compound; space group; system; theory; remark; result
cubic ZnCd3S4; P-43m; V_Zn, in the growth that favours it most; ML-r2SCAN+rVV10 with HSE06 band edges; further charges may be stable; defect formation energy E^f for a mid-gap Fermi level 2.11 eV
monoclinic Nb3Ta3Zr2La2O22; P21/c; Na_i, in the growth that favours it most; ML-r2SCAN with HSE06 band edges; further charges may be stable; defect formation energy E^f for a mid-gap Fermi level -0.69 eV
orthorhombic Ba9As2Se6; Cmcm; Ge_As, in the growth that favours it most; ML-r2SCAN+rVV10 with HSE06 band edges; further charges may be stable; defect formation energy E^f for a mid-gap Fermi level 0.84 eV
orthorhombic silicon(IV) sulfide; Ibam; As_S, in the growth that favours it most; ML-r2SCAN+rVV10 with HSE06 band edges; further charges may be stable; defect formation energy E^f for a mid-gap Fermi level 1.42 eV
monoclinic Al2Ca3As4; C2/c; Si_Al, in the growth that favours it most; ML-r2SCAN with HSE06 band edges; further charges may be stable; defect formation energy E^f for a mid-gap Fermi level 0.88 eV
orthorhombic Au3P7; P212121; V_P, in the growth that favours it most; ML-r2SCAN with HSE06 band edges; further charges may be stable; defect formation energy E^f for a mid-gap Fermi level 1.82 eV
tetragonal WSc2O6; P42/mnm; F_O, in the growth that favours it most; ML-r2SCAN with HSE06 band edges; further charges may be stable; defect formation energy E^f for a mid-gap Fermi level -0.68 eV
cubic lead monosulfide; Fm-3m; Ce_i; an ML model of the study of a defect (r2SCAN+rVV10, against HSE06's band edges); further charges may be stable; defect formation energy at mid-gap under the most favorable growth conditions 2.26 eV
cubic SbRhS; P213; As_S, in the growth that favours it most; ML-r2SCAN with HSE06 band edges; further charges may be stable; defect formation energy E^f for a mid-gap Fermi level 0.57 eV
ZrSnO4; I41md; V on Zr's site, in the growth that favours it most; ML-r2SCAN with HSE06 band edges; further charges may be stable; defect formation energy E^f for a mid-gap Fermi level 0.49 eV
orthorhombic Bi5La3O8I4Br4; Cmm2; Pb_Bi; an ML model of the study of a defect (r2SCAN+rVV10, against HSE06's band edges, with one trapped carrier's self-interaction removed); further charges may be stable; defect formation energy at mid-gap under the most favorable growth conditions 0.25 eV
tetragonal AlBe2CuS4; I-4; Cu_Be, in the growth that favours it most; ML-r2SCAN with HSE06 band edges; further charges may be stable; defect formation energy E^f for a mid-gap Fermi level -0.31 eV
tetragonal ZnCdMg2S4; I-42m; Cl_S, in the growth that favours it most; ML-r2SCAN with HSE06 band edges; further charges may be stable; defect formation energy E^f for a mid-gap Fermi level 0.19 eV
O5Se2Tb2Ti2; I4/mmm, #139; Fe at the Tb position, in the growth that favours it most; ML-r2SCAN with HSE06 band edges; further charges may be stable; defect formation energy E^f for a mid-gap Fermi level 1.68 eV
indium orthovanadate-III; -; I_O, in the growth that favours it most; ML-r2SCAN with HSE06 band edges; further charges may be stable; defect formation energy E^f for a mid-gap Fermi level 1.64 eV
orthorhombic lead(II) zirconate; -; Ag_Pb; an ML model of the study of a defect (r2SCAN, against HSE06's band edges); further charges may be stable; defect formation energy at mid-gap under the most favorable growth conditions 0.32 eV
monoclinic Al2Cu2Te3S; C2; Si_Al, in the growth that favours it most; ML-r2SCAN+rVV10 with HSE06 band edges; further charges may be stable; defect formation energy E^f for a mid-gap Fermi level 1.25 eV
rhombohedral GaBi3O6; R-3; N_i, in the growth that favours it most; ML-r2SCAN with HSE06 band edges; further charges may be stable; defect formation energy E^f for a mid-gap Fermi level 3.96 eV
MgCdTe2; R3m; Ag on Cd's site, in the growth that favours it most; ML-r2SCAN+rVV10 with HSE06 band edges; further charges may be stable; defect formation energy E^f for a mid-gap Fermi level 0.26 eV
monoclinic Al2CaSr2P4; C2/m; Ce_Sr, in the growth that favours it most; ML-r2SCAN+rVV10 with HSE06 band edges; further charges may be stable; defect formation energy E^f for a mid-gap Fermi level 0.28 eV
tetragonal Na8MgZnSi2Hg2P8; I-4; Si_Mg, in the growth that favours it most; ML-r2SCAN with HSE06 band edges; further charges may be stable; defect formation energy E^f for a mid-gap Fermi level 1.18 eV
LaY6InO12; Pmn21; Y vacancy, in the growth that favours it most; ML-r2SCAN with HSE06 band edges; further charges may be stable; defect formation energy E^f for a mid-gap Fermi level 2.40 eV
orthorhombic HfGeTe3; Pnma; As_Te; an ML model of the study of a defect (r2SCAN, against HSE06's band edges, with one trapped carrier's self-interaction removed); further charges may be stable; defect formation energy at mid-gap under the most favorable growth conditions 0.44 eV
Al2SiO5; Pnnm; Al vacancy, in the growth that favours it most; ML-r2SCAN with HSE06 band edges; further charges may be stable; defect formation energy E^f for a mid-gap Fermi level 3.19 eV